β-(Al₀.₃₇₅Ga₀.₆₂₅)₂O₃/β-Al₀.₅In₀.₂₅Ga₁.₂₅O₃ heterostructure, strained to β-Ga₂O₃ (−201); an ML model of a dielectric-dependent hybrid+SOC (remark: this method failed a lab check); CBM of β-Al₀.₅In₀.₂₅Ga₁.₂₅O₃ relative to β-Al₀.₇₅Ga₁.₂₅O₃ -0.30 eV
Sr₀.₅Pb₀.₅Ti₀.₂₅Ge₀.₇₅O₃/BiScO₃ heterostructure, strained to PbSnO₃ (001); an ML model of a dielectric-dependent hybrid+SOC (remark: this method failed a lab check); CBM of BiScO₃ relative to Sr₀.₅Pb₀.₅Ti₀.₂₅Ge₀.₇₅O₃ 0.63 eV
PbHfO₃/PbHf₀.₇₅Ti₀.₂₅O₃ heterostructure, strained to La₀.₅Bi₀.₅LuO₃ (001); an ML model of a dielectric-dependent hybrid+SOC (remark: this method failed a lab check); CBM of PbHf₀.₇₅Ti₀.₂₅O₃ relative to PbHfO₃ -0.09 eV
LaScO₃/Y₀.₅Bi₀.₅Al₀.₂₅Sc₀.₇₅O₃ heterostructure, strained to SrHf₀.₇₅Ti₀.₂₅O₃ (001); an ML model of a dielectric-dependent hybrid+SOC (remark: this method failed a lab check); CBM of Y₀.₅Bi₀.₅Al₀.₂₅Sc₀.₇₅O₃ relative to LaScO₃ -1.24 eV
β-(Al₀.₃₇₅Ga₀.₆₂₅)₂O₃/β-Al₀.₇₅In₀.₂₅GaO₃ heterostructure, strained to β-Al₁.₂₅Ga₀.₇₅O₃ (010); an ML model of a dielectric-dependent hybrid+SOC (remark: this method failed a lab check); CBM of β-Al₀.₇₅In₀.₂₅GaO₃ relative to β-Al₀.₇₅Ga₁.₂₅O₃ -0.35 eV
β-(Al₀.₃₇₅Ga₀.₆₂₅)₂O₃/β-Al₁.₂₅In₀.₅Ga₀.₂₅O₃ heterostructure, strained to β-Al₀.₂₅Ga₁.₇₅O₃ (010); an ML model of a dielectric-dependent hybrid+SOC (remark: this method failed a lab check); CBM of β-Al₁.₂₅In₀.₅Ga₀.₂₅O₃ relative to β-Al₀.₇₅Ga₁.₂₅O₃ -0.43 eV
β-Ga₂O₃/β-AlGaO₃ heterostructure, strained to β-Al₁.₂₅Ga₀.₇₅O₃ (−201); an ML model of a dielectric-dependent hybrid+SOC (remark: this method failed a lab check); CBM of β-AlGaO₃ relative to β-Ga₂O₃ 0.92 eV
β-Al₀.₅In₀.₅GaO₃/β-Al₀.₇₅In₀.₂₅GaO₃ heterostructure, strained to β-Al₀.₅In₀.₅GaO₃ (−201); an ML model of a dielectric-dependent hybrid+SOC (remark: this method failed a lab check); CBM of β-Al₀.₇₅In₀.₂₅GaO₃ relative to β-Al₀.₅In₀.₅GaO₃ 0.28 eV
PbTiO₃/BaGeO₃ heterostructure, strained to Ba₀.₅Pb₀.₅Zr₀.₅Ge₀.₅O₃ (001); an ML model of a dielectric-dependent hybrid+SOC (remark: this method failed a lab check); CBM of BaGeO₃ relative to PbTiO₃ -1.70 eV
β-(In₀.₂₅Ga₀.₇₅)₂O₃/β-(Al₀.₁₂₅Ga₀.₈₇₅)₂O₃ heterostructure, strained to β-AlGaO₃ (010); an ML model of a dielectric-dependent hybrid+SOC (remark: this method failed a lab check); CBM of β-Al₀.₂₅Ga₁.₇₅O₃ relative to β-In₀.₅Ga₁.₅O₃ 0.86 eV
K₀.₅Ag₀.₅NbO₃/PbZr₀.₇₅Sn₀.₂₅O₃ heterostructure, strained to BaZr₀.₇₅Ti₀.₂₅O₃ (001); an ML model of a dielectric-dependent hybrid+SOC (remark: this method failed a lab check); CBM of PbZr₀.₇₅Sn₀.₂₅O₃ relative to K₀.₅Ag₀.₅NbO₃ 1.09 eV
BaSnO₃/SrZrO₃ heterostructure, strained to LaScO₃ (001); an ML model of a dielectric-dependent hybrid+SOC (remark: this method failed a lab check); CBM of SrZrO₃ relative to BaSnO₃ 2.62 eV
PbHfO₃/SrTiO₃ heterostructure, strained to AgTaO₃ (001); an ML model of a dielectric-dependent hybrid+SOC (remark: this method failed a lab check); CBM of SrTiO₃ relative to PbHfO₃ -0.36 eV
LaAl₀.₂₅Y₀.₇₅O₃/AgTa₀.₅Sb₀.₅O₃ heterostructure, strained to LaInO₃ (001); an ML model of a dielectric-dependent hybrid+SOC (remark: this method failed a lab check); CBM of AgTa₀.₅Sb₀.₅O₃ relative to LaAl₀.₂₅Y₀.₇₅O₃ -2.86 eV
KNb₀.₅Sb₀.₅O₃/Ba₀.₅Pb₀.₅TiO₃ heterostructure, strained to KNbO₃ (001); an ML model of a dielectric-dependent hybrid+SOC (remark: this method failed a lab check); CBM of Ba₀.₅Pb₀.₅TiO₃ relative to KNb₀.₅Sb₀.₅O₃ -0.73 eV
KTaO3/K0.5Na0.5Ta0.25Nb0.75O3 on LaGa0.5In0.5O3(001); an ML model of a dielectric-dependent hybrid+SOC (remark: this method failed a lab check); CBM of K₀.₅Na₀.₅Ta₀.₂₅Nb₀.₇₅O₃ relative to KTaO₃ -0.48 eV
SrHf₀.₅Sn₀.₅O₃/CaHfO₃ heterostructure, strained to PrScO₃ (001); an ML model of a dielectric-dependent hybrid+SOC (remark: this method failed a lab check); CBM of CaHfO₃ relative to SrHf₀.₅Sn₀.₅O₃ 0.09 eV
BiScO₃/LaLu₀.₇₅Y₀.₂₅O₃ heterostructure, strained to SrTiO₃ (001); an ML model of a dielectric-dependent hybrid+SOC (remark: this method failed a lab check); CBM of LaLu₀.₇₅Y₀.₂₅O₃ relative to BiScO₃ 2.59 eV
KTaO3/NaTaO3 on NdGaO3(001); an ML model of a dielectric-dependent hybrid+SOC (remark: this method failed a lab check); CBM of NaTaO₃ relative to KTaO₃ 0.48 eV
LaAlO3/PbSnO3 on SrTiO3(001); an ML model of a dielectric-dependent hybrid+SOC (remark: this method failed a lab check); CBM of PbSnO₃ relative to LaAlO₃ -1.69 eV
β-Al₀.₇₅In₀.₂₅GaO₃/β-(Al₀.₇₅In₀.₂₅)₂O₃ heterostructure, strained to β-In₀.₂₅Ga₁.₇₅O₃ (−201); an ML model of a dielectric-dependent hybrid+SOC (remark: this method failed a lab check); CBM of β-Al₁.₅In₀.₅O₃ relative to β-Al₀.₇₅In₀.₂₅GaO₃ 0.52 eV
NaSbO₃/CaSnO₃ heterostructure, strained to SrTiO₃ (001); an ML model of a dielectric-dependent hybrid+SOC (remark: this method failed a lab check); CBM of CaSnO₃ relative to NaSbO₃ 1.90 eV
KNbO₃/K₀.₅Ag₀.₅NbO₃ heterostructure, strained to LaGaO₃ (001); an ML model of a dielectric-dependent hybrid+SOC (remark: this method failed a lab check); CBM of K₀.₅Ag₀.₅NbO₃ relative to KNbO₃ 0.09 eV
K₀.₅Ag₀.₅NbO₃/SrHf₀.₂₅Sn₀.₇₅O₃ heterostructure, strained to KTaO₃ (001); an ML model of a dielectric-dependent hybrid+SOC (remark: this method failed a lab check); CBM of SrHf₀.₂₅Sn₀.₇₅O₃ relative to K₀.₅Ag₀.₅NbO₃ 1.88 eV